Estimates, from a fitted model

# ML-estimated shear modulus [GPa]; ML-estimated bulk modulus [GPa]; ML-estimated thermal conductivity [W/(m K)]; ML-estimated heat of formation [eV/atom]; ML-estimated Debye temperature [kelvin]
C11 Fe2 Mn6 Se3 Tm4: 55 103 3.8 -0.38 350
intermetallic CrCoPd: 78 171 25 -0.01 390
NbTiMo: 55 179 28 -0.12 341
zirconium niobium carbide (Zr0.02Nb0.98C0.93): 200 293 57 -0.73 776
O11 Se4 Yb2: 20.3 33.1 2.4 -1.81 252
B1 Os5 Si3: 118 299 14 -0.29 344
intermetallic Mo4Sn8Tb: 63 110 5.2 -0.20 303
B4O: 177 203 70 -0.89 1298
ZrSiS4: 24.5 44.7 2.8 -1.31 319
intermetallic CrCoCu [Fm-3m, No. 225]: 79 162 27 0.09 439
tin oxide (Sn0.94O0.06): 17.4 49.4 21 -0.13 177
MgSb2F12: 19.7 22.0 2.2 -2.63 288
rhodium bromide (Rh2Br6): 13.4 23.5 2.0 -0.59 164
B3 C4 Ce4: 61 109 10 -0.58 377
AsBr3O: 5.9 9.9 0.9 -0.61 133
magnesium fluosilicate: 41.0 26.4 6.6 -3.67 507
Ni2ZnSi2O7: 72 154 4.0 -2.30 619
strontium neodymium copper oxide (Sr2NdCu3O7): 66 117 6.8 -2.12 421
ytterbium germanide (YbGe): 37.3 70 14 -0.81 237
intermetallic TaFeCo: 97 228 14 -0.21 363
H3 O10 Rb3 V2 Zn2: 16.5 36.4 1.2 -1.98 283
titanium copper oxide (TiCuO3): 51 90 4.1 -2.30 451
Nd6 O26 Sb3 Si1 Ta3: 64 150 1.8 -3.10 416
holmium strontium silver phosphide (Ho2Sr3Ag9P7): 37.2 76 2.4 -0.65 249
zinc dihydride [P42/mnm, No. 136]: 17.0 30.2 5.3 0.04 342
C2 Mg1 O6 Sr1: 40.4 83 3.1 -2.43 492
Be2GeH2O5: 48.9 71 7.2 -2.16 608
barium aluminum boride (Ba2AlB2): 23.0 38.0 2.2 -0.22 244
BeSb: 53 71 15 -0.03 361
Mn2.43Fe0.329Pb0.141Ca0.12Al1.98Si3O12: 96 175 4.0 -2.92 705
Ge3 In2 O12 Ti3: 48.7 105 1.7 -2.34 419